ZnFe4Si3Pt8 (P21/m) by ML-DFT-r2SCAN → λ_dip (reflectance) 549 nm
orthorhombic AuAs2 (Pnnm) by ML-DFT-r2SCAN → λ_dip (reflectance) 591 nm
SrAu2In2 (P-4m2) by ML-DFT-r2SCAN → λ_dip (reflectance) 569 nm
rhombohedral ZrSc4Co2P10Au4 (R3m) by ML-DFT-r2SCAN → λ_dip (reflectance) 522 nm
tetragonal CoTeSeS (P4/mmm) by ML-DFT-r2SCAN → λ_dip (reflectance) 549 nm
tetragonal TaNi6Ga (P4/mmm) by ML-DFT-r2SCAN → λ_dip (reflectance) 486 nm
SrNi5Ga6 (Cmmm) by ML-DFT-r2SCAN → λ_dip (reflectance) 430 nm
cubic La2AuGa (P-43m) by ML-DFT-r2SCAN → λ_dip (reflectance) 717 nm
orthorhombic Ta6CoRh (Cmmm) by ML-DFT-r2SCAN → λ_dip (reflectance) 489 nm
monoclinic Hf8TiCu14Ge7Te14P2 (C2/m) by ML-DFT-r2SCAN → λ_dip (reflectance) 485 nm
cubic Mn (manganese) (Im-3m) by ML-r²SCAN+rVV10 → λ_dip (reflectance) 524 nm
orthorhombic Y6Ti5Ir (Cmmm) by ML-DFT-r2SCAN → λ_dip (reflectance) 464 nm
trigonal La3Cu2Zn2P4 (P-3m1) by ML-DFT-r2SCAN → λ_dip (reflectance) 486 nm
triclinic V5Mo (P-1) by ML-DFT-r2SCAN → λ_dip (reflectance) 428 nm
La8ScAlNi8Pd8 (R3m) by ML-DFT-r2SCAN → λ_dip (reflectance) 507 nm
tetragonal LaZnO2 (P4/mmm) by ML-DFT-r2SCAN → λ_dip (reflectance) 496 nm
tetragonal Mo5B2Bi (I4/mcm) by ML-DFT-r2SCAN → λ_dip (reflectance) 437 nm
CrTeSe2 (C2/m) by ML-DFT-r2SCAN → λ_dip (reflectance) 542 nm
rhombohedral Sc2InC (R-3m) by ML-DFT-r2SCAN → λ_dip (reflectance) 471 nm
orthorhombic CaZnZr2O4 (Cmcm) by ML-DFT-r2SCAN → λ_dip (reflectance) 464 nm
CaNiSb (Pnma) by ML-DFT-r2SCAN → λ_dip (reflectance) 612 nm
tetragonal La4CaAu5 (P4/mmm) by ML-DFT-r2SCAN → λ_dip (reflectance) 540 nm
Ca2AuGe3 (Fmmm) by ML-DFT-r2SCAN → λ_dip (reflectance) 602 nm
ZrTi3N2Sb2 (P3m1) by ML-DFT-r2SCAN → λ_dip (reflectance) 452 nm